Surrogate-model predictions

compound	space group	case	theory	remark	result
β-Si3N4	-	O_i-Si_i complex	surrogate HSE06	shallow levels aren't counted	thermodynamic charge transition level (-1/-2) from the valence band 4.68 eV
zinc-blende GaAs	-	As occupying one Ga site adjacent to a single In atom replacing Ga	ML-estimated HSE06	shallow levels aren't counted	E(+2/+1) − E_VBM 0.46 eV
ZnSe	-	C_Se–V_Se complex, q = 0, zinc-blende	ML-estimated r2SCAN	-	diffusion barrier 1.96 eV
zinc-blende InP	-	Be_i defect and substitutional Ta on the In site on neighbouring sites	surrogate HSE06	-	fixed-charge binding energy for Ta_In(0) + Be_i(+2) + e⁻ → Ta_In–Be_i(+1) 0.56 eV
wurtzite BeO	-	Ca on Be's site next to interstitial Li	ML-estimated HSE06	-	binding energy (positive if they attract) (Fermi level at the valence band's top) -0.27 eV
wurtzite AlN	-	S-on-N substitution immediately neighbouring Sr at a site normally held by Al	ML-predicted HSE06	-	binding energy (positive if they attract) (Fermi level at mid-gap) 0.56 eV
cubic Sc2O3	-	Ga_Sc-N_O complex	estimated HSE06	shallow levels aren't counted	position of the +4/+3 level above the VBM 1.12 eV
zinc-blende GaP	F-43m	vacancy of P next to interstitial vanadium (V, which isn't a vacancy)	estimated HSE06	shallow levels aren't counted	(+1/+2) charge transition level above the VBM 0.43 eV